Estimates for ideal, clean interfaces

P63/mmc Nb2GaC(10-10)/Fm-3m Pd(100) junction / surrogate r2SCAN+rVV10 / work of separation 3.25 J/m²
Pm-3m YbHg(100)/I-4 ZnAl2Se4(001) junction / surrogate r2SCAN+rVV10 (remark: this method failed a lab check: work of separation) / work of separation 2.03 J/m²